Estimates for ideal, clean interfaces

{"compound": "film of tetragonal Ga2AsP(100) [zincblende (110)] on cubic Na3OCl(110)", "method": "ML-predicted r²SCAN+rVV10", "work of separation [J/m^2]": 0.76}
{"compound": "film of cubic AuZn(110) on cubic Li2O(111)", "method": "ML-predicted r²SCAN+rVV10", "remark": "this method failed a lab check: work of separation", "work of separation [J/m^2]": 0.8}
{"compound": "film of cubic NdSb(100) on tetragonal MgSb2O6(001)", "method": "ML-predicted r²SCAN+rVV10", "remark": "this method failed a lab check: work of separation", "work of separation [J/m^2]": 2.92}
{"compound": "P42/mnm IrO2(110) on R-3m CsICl2(01-12)", "method": "ML-predicted r²SCAN+rVV10", "remark": "this method failed a lab check: work of separation", "work of separation [J/m^2]": 1.29}
{"compound": "film of cubic V3Ge(110) on tetragonal Bi2MgO6(110)", "method": "ML-predicted r²SCAN+rVV10", "remark": "this method failed a lab check: work of separation", "work of separation [J/m^2]": 7.19}
{"compound": "film of cubic ZrB12(110) on tetragonal Ca2ZnN2(001)", "method": "ML-predicted r²SCAN+rVV10", "remark": "this method failed a lab check: work of separation", "work of separation [J/m^2]": 2.32}
{"compound": "film of orthorhombic BaPd(010) on rhombohedral PdCoO2(01-12)", "method": "ML-predicted r²SCAN+rVV10", "work of separation [J/m^2]": 1.51}
{"compound": "Pm-3m YZn(111) on F-43m CdS(110)", "method": "ML-predicted r²SCAN+rVV10", "remark": "this method failed a lab check: work of separation", "work of separation [J/m^2]": 2.06}